ML estimates for known or invented materials (not simulated directly).

When LaGe on ZnS(001) is calculated with ML-DFT (r2SCAN), the interfacial energy is -1.3 J/m².
When Cu₂MgGeSe₄ (I-4) is calculated with ML-DFT (r2SCAN), the bulk modulus B_0 is 63 GPa.